Predictions of a model fitted to DFT for real and hypothetical materials

Within ML-DFT (r2SCAN), Ag3GaSc4 (P4/mmm) is found to have a reflectivity for light of wavelength 450 nm of 40 %.
Zr3Ni2 (P4/mbm) was studied in ML-DFT (r2SCAN), where its reflectivity for light of wavelength 450 nm equals 52 %.